Machine-learned estimates follow: all values approximate what the named method would give, and none is a calculation or measurement. Some random noise has been added.

Surrogate HSE06 | one Sc atom in an interstitial position attached to a complex of one vacancy and four Sb on adjoining lattice sites in silicon (remark: all defects neutral) | stepwise interstitial binding energy | about 1.47 eV
In this work, the binding energy for SiGe, ordered as zinc blende (the real alloy is random) with the Li-on-Ge substitution sitting right next to Au at an interstitial site (remark: all defects neutral) at the surrogate HSE06 level is 3.3 eV.
Surrogate HSE06 binding energy (cost of moving the two defects far apart, all species neutral) for the 1NN complex of the La-on-Ge substitution with Na at a site normally held by Ge in germanium: 3.0 eV.
The entry for a complex of one vacancy and one P and two Al on adjoining lattice sites in Ge records the surrogate HSE06 total binding energy (neutral cluster relative to all its separate neutral parts, positive if bound) as about 2.7 eV.
In this work, the neutral binding energy (referenced to the two isolated neutral defects, positive if pairing is favoured) for the first-neighbour pair formed by the Pt_Si substitutional defect and a single Li interstitial in SiGe, ordered as zinc blende (the real alloy is random) at the surrogate HSE06 level is 1.44 eV.
Method: surrogate HSE06; property: interstitial-to-cluster binding energy; structure: the complex formed when Pd at an interstitial site joins a monovacancy with two Se substituted in its first shell in Si (remark: all defects neutral); value: 2.5 eV.
What does surrogate HSE06 give for the incremental interstitial binding energy of Si (Fd-3m) containing a single Al interstitial attached to a vacancy with one S on neighbouring lattice sites (remark: all defects neutral)? 5.3 eV.
The surrogate HSE06 number for the defect-pair binding energy of a single Sc atom replacing Si as a nearest neighbour of Li substituting for Si in SiGe (F-43m) (remark: all defects neutral) is 2.1 eV.
Density functional theory with surrogate HSE06 puts the binding energy (cost of moving the two defects far apart, all species neutral) for one O atom in place of a host Si atom and an interstitial Pd atom on neighbouring sites in Si (Fd-3m) at about 2.1 eV.
We consider the nearest-neighbour pair of the S-on-Si substitution and a single B atom replacing Si in SiGe, ordered as zinc blende (the real alloy is random), for which the surrogate HSE06 complex binding energy (sum of the two neutral formation energies minus that of the neutral pair) is about 1.3 eV.
The surrogate HSE06 pair binding energy for the Na_Si substitutional defect paired with Ni at a site normally held by Si at nearest-neighbour distance in SiGe, ordered as zinc blende (the real alloy is random) (remark: all defects neutral) is 0.88 eV.
As for the complex formed when an extra Pt atom between lattice sites joins a monovacancy with three Zn substituted in its first shell in germanium (remark: all defects neutral), the stepwise interstitial binding energy with surrogate HSE06 comes out at about 2.6 eV.
